Surrogate-model predictions for real and hypothetical materials.

ML-r2SCAN+rVV10 gives NiMnF8 in #13 a conduction-band effective mass of 7.8 m₀.